In place of calculations or measurements, all entries below give a machine-learned model's estimate of what the named method would yield. Some random noise has been added.

Method: estimated DFT-HSE06; property: association energy (neutral pair from neutral constituents, isolated defects minus complex); structure: a N_O-Li_i pair in rutile titanium(IV) oxide; value: about 2.4 eV.
Within the estimated DFT-HSE06 approximation, the complex binding energy (neutral pair from neutral constituents, energy released on pairing) for the Cu<sub>Si</sub>–V<sub>Zr</sub> pair in zircon (ZrSiO<sub>4</sub>) takes the value about 2.6 eV.
Entry for Br on O's site next to interstitial Cu in cubic Sc2O3 (Ia-3): estimated DFT-HSE06 binding energy (positive if they attract) (between neutral defects) = about -0.3 eV.
Q: What is the estimated DFT-HSE06 binding energy (positive means attraction) for neutral pair from neutral constituents for the H_P–Hf_In complex in InP? A: 1.3 eV.
The value we adopt for the estimated DFT-HSE06 E_bind for neutral pair from neutral constituents (isolated defects minus complex) of a complex of an Au interstitial and a Li interstitial (Auᵢ–Liᵢ) in 3C-SiC is 1.61 eV.
In estimated DFT-HSE06, the binding energy for neutral pair from neutral constituents (isolated defects minus complex) associated with a W-on-Ga substitution complexed with an As-on-Ga substitution (W_{Ga}–As_{Ga}) in InGaZnO4 (P2/m, No. 10, chemically ordered alloy) is about 0.6 eV.
Result for a pair of adjacent defects in ML molybdenum disulfide comprising an extra Mo atom on the monolayer and Sb at a site normally held by S, estimated DFT-HSE06 level, binding energy (drop in energy from two distant neutral defects to one neutral pair): 1.14 eV.
What does estimated DFT-HSE06 give for the pair stabilization energy (energy saved by combining two neutral defects into a neutral complex) of a defect pair in ML tungsten disulfide with a single Co atom replacing W next to C occupying one W site? 1.55 eV.
Our estimated DFT-HSE06 estimate of the binding energy Eb (positive means attraction) for neutral defects for a scandium–titanium defect pair (Sc_i–Ti_i) in copper(I) oxide (Cu2O) (Pn-3m) is 2.3 eV.
We report the estimated DFT-HSE06 pair binding energy (neutral defects, energy cost of separating the pair) for F on O's site next to interstitial Ni in monoclinic HfO2 (P21/c) as -0.21 eV.
